## Ccce AuSn4(010) on P3121 Te(10-10)
ML-r²SCAN+rVV10 results
remark: this method failed a lab check
work of separation: 0.57 J/m²

## CaMoO4 [I4_1/a, tetragonal], F dopant on an O site (F_{O})
ML-HSE results
remark: further charges may be stable
transition level above valence band (+1/0): 3.53 eV

## I4/mcm CoSn2(101) on Immm RbO(011)
ML-r²SCAN+rVV10 results
remark: this method failed a lab check
work of separation: 0.40 J/m²

## amorphous Zn89B7Sb4 oxide
ML-r²SCAN+rVV10 results
remark: a learned potential made the glass
formation energy: -1.63 eV/atom

## TaPd2Cu2 [C2/m]
ML-r²SCAN results
bulk modulus: 201 GPa

## AlO1.147N0.235 glass
ML-r²SCAN results
remark: a learned potential made the glass
formation energy: -2.73 eV/atom

## Sm16PdZn7In32 [I-42m]
ML-r²SCAN+rVV10 results
shear modulus: 38.8 GPa

## (131) RbHgScTe3 surface [Cmcm, orthorhombic]
ML-r²SCAN+rVV10 results
surface energy: 0.38 J/m²

## RuAl(110)/B-terminated MoB2(0001) interface
ML-r²SCAN+rVV10 results
remark: this method failed a lab check
work of separation: 4.21 J/m²

## La3Y6Zn10Ni33 [P4/mmm]
ML-r²SCAN results
shear modulus: 56 GPa

## Y(0001)/NiSi2(111) interface
ML-r²SCAN+rVV10 results
remark: this method failed a lab check
work of separation: 3.36 J/m²

## Rb2CuHfTe4 [Fddd, orthorhombic]
ML-r²SCAN results
bulk modulus: 13.7 GPa